Neural-network predictions for known or invented materials.

With ML-r²SCAN+rVV10, we obtain for amorphous Ba₁₈.₁Si₁₅.₉Ca₁₀.₁O₄₈.₁N₇.₈ (remark: a learned potential made the glass) a ΔE_form of -2.92 eV atom⁻¹.
Calculations on amorphous Si-Ta-O (cation ratio Si:Ta = 93:7) with ML-r²SCAN+rVV10 (remark: a learned potential made the glass) yield a ΔE_form of -2.99 eV atom⁻¹.